Rb2ZrSi3O9 (P63/m), V on Zr's site by ML-r2SCAN with HSE06 band edges (remark: further charges may be stable) → transition level above valence band (0/-1) 3.87 eV